These calculated values have been blurred a little, so none is exact.

The conduction-band offset (K2Te minus LuNbO4) that approximate r2SCAN+rVV10 with HSE06 band edges assigns to K2Te(111) (Fm-3m) deposited on LuNbO4(110) (C2/c) is -0.48 eV.
With approximate r2SCAN+rVV10 with HSE06 band edges, the conduction-band offset (Ge2Sb2Te5 minus BaF2) for Ge2Sb2Te5(0001) (P-3m1) deposited on BaF2(111) (Fm-3m) is about -3.99 eV.
For MoS2(0001) (P6_3/mmc) deposited on AlWO4(20-1) (C2/m), the conduction-band offset (MoS2 minus AlWO4) expected from approximate r2SCAN+rVV10 with HSE06 band edges is about 1.1 eV.
The approximate r2SCAN+rVV10 with HSE06 band edges number for the conduction-band offset (ZnSnF6 minus MoS2) of R-3 ZnSnF6(01-12) on P63/mmc MoS2(0001) is about -1.01 eV.
Evaluating the conduction-band offset (WSe2 minus AlGa3N4) for WSe2(0001) (P6_3/mmc) deposited on AlGa3N4(010) (Cm) [wurtzite (11-20)] with approximate r2SCAN+rVV10 with HSE06 band edges gives about -1.51 eV.
Note on Te(10-10) (P3_121) deposited on InN(10-10) (P6_3mc): conduction-band offset (Te minus InN) with approximate r2SCAN+rVV10 with HSE06 band edges is about 1.06 eV.
We report the approximate r2SCAN+rVV10 with HSE06 band edges conduction-band offset (AlSb minus CdSnP2) for AlSb(110) (F-43m) deposited on CdSnP2(101) (I-42d) as about 1.20 eV.
The approximate r2SCAN+rVV10 with HSE06 band edges conduction-band offset (GeS minus BN) for Pnma GeS(100) on P63/mmc BN(0001) is -2.1 eV.
